Surrogate-model predictions

{"formula": "crystalline InGaZnO4, with Ga and Zn ordered in rows", "case": "single Re atom replacing In immediately neighbouring the Mn interstitial", "xc": "ML-estimated HSE06", "energy released by the reaction Re_In(+1) + Mn_i(+2) → Re_In–Mn_i(+3) [eV]": -0.01}